Task: estimate the ML-r²SCAN result for orthorhombic AlCa5SiSb [No. 46].
Answer: mean interband ε″ (800–2500 nm) 12.0

Task: estimate the ML-r²SCAN+rVV10 result for tetragonal Zn2Sr2Sb3As3 [No. 139].
Answer: mean interband ε″ (800–2500 nm) 10.3

Q: What does ML-r²SCAN give for orthorhombic BaSrGa3Sb4Pt [No. 47]?
A: The mean interband ε″ (800–2500 nm) is 18.1.

Q: What does ML-r²SCAN give for orthorhombic PtScCu [No. 74]?
A: The mean interband ε″ (800–2500 nm) is 37.6.

Q: What does ML-r²SCAN give for orthorhombic Au3As [No. 44]?
A: The mean interband ε″ (800–2500 nm) is 37.2.

Task: estimate the ML-r²SCAN result for tetragonal Zn8V [No. 139].
Answer: mean interband ε″ (800–2500 nm) 48.5

Q: What does ML-r²SCAN give for monoclinic Pd9Ni2La [No. 8]?
A: The mean interband ε″ (800–2500 nm) is 49.5.

Q: What does ML-r²SCAN give for rhombohedral AgRu3Hf3Sb2 [No. 160]?
A: The mean interband ε″ (800–2500 nm) is 12.3.

Q: What does ML-r²SCAN give for V2CrB2 [I-43m]?
A: The mean interband ε″ (800–2500 nm) is 48.1.

Task: estimate the ML-r²SCAN result for hexagonal In3Cr [No. 194].
Answer: mean interband ε″ (800–2500 nm) 57.1

Q: What does ML-r²SCAN+rVV10 give for SbAs2 [C2/m]?
A: The mean interband ε″ (800–2500 nm) is 16.1.

Task: estimate the ML-r²SCAN result for hexagonal Al6ScY2 [No. 191].
Answer: mean interband ε″ (800–2500 nm) 22.0